Surrogate-model predictions

[ML-estimated r2SCAN+rVV10] Pm-3m Cu3Au(100) on R-3m Bi4Se3(0001): ideal work of separation (W_sep) = 1.22 J m⁻²
[ML-estimated r2SCAN+rVV10] CaFe2O4-type SrIn2O4 (101) deposited on hexagonal GaN (10-10): ideal work of separation (W_sep) = 1.6 J m⁻²
[ML-estimated r2SCAN+rVV10] orthorhombic ZrPtGe (001) deposited on zinc-blende BeTe (100) (remark: this method failed a lab check: work of separation): ideal work of separation (W_sep) = 1.56 J m⁻²
[ML-estimated r2SCAN+rVV10] Mo(110) on K-ended KMgF3(001) (cubic perovskite structure) (remark: this method failed a lab check: a work of adhesion's change between two substrates): separation work = 0.34 J m⁻²
[ML-estimated r2SCAN+rVV10] Rh(001) on SrVO3(110) (cubic perovskite structure) (remark: this method has passed no lab check, and failed one on pairs that react): separation work = 1.76 J m⁻²
[ML-estimated r2SCAN+rVV10] Fm-3m Co(111) on Pnma SrV2O6(100) (remark: this method failed a lab check: work of separation): ideal work of separation (W_sep) = 0.65 J m⁻²
[ML-estimated r2SCAN+rVV10] Fm-3m Cu(100) on Ibam Ti6Ge5(010): ideal work of separation (W_sep) = 3.01 J m⁻²
[ML-estimated r2SCAN+rVV10] Pm-3m Pd3Sn(111) on P63/mmc Pm(0001): ideal work of separation (W_sep) = 3.15 J m⁻²
[ML-estimated r2SCAN+rVV10] Pt(001) on B-ended Ta2B(001) (CuAl2 structure) (remark: this method has passed no lab check, and failed one on pairs that react): separation work = 5.28 J m⁻²
[ML-estimated r2SCAN+rVV10] cubic LuRh2 (100) deposited on trigonal Sb2Te (0001): ideal work of separation (W_sep) = 2.51 J m⁻²
[ML-estimated r2SCAN+rVV10] orthorhombic W2C (010) deposited on cubic TiC (100): ideal work of separation (W_sep) = 3.72 J m⁻²
[ML-estimated r2SCAN+rVV10] Fd-3m YIr2(110) on I4/mmm WSi2(101): ideal work of separation (W_sep) = 4.29 J m⁻²
[ML-estimated r2SCAN+rVV10] Bi (0001)/zinc blende-structured BN (110) stack (remark: this method failed its lab check): separation work = 0.45 J m⁻²
[ML-estimated r2SCAN+rVV10] Pm-3m PrMg(100) on P-3m1 SnSe2(0001) (remark: this method failed a lab check: work of separation): ideal work of separation (W_sep) = 3.26 J m⁻²
[ML-estimated r2SCAN+rVV10] tetragonal RbAlF4 (100) deposited on orthorhombic SrH2 (001): ideal work of separation (W_sep) = 0.73 J m⁻²
[ML-estimated r2SCAN+rVV10] Immm V3B4(112) on P6/mmm LaCu2(10-11): ideal work of separation (W_sep) = 3.05 J m⁻²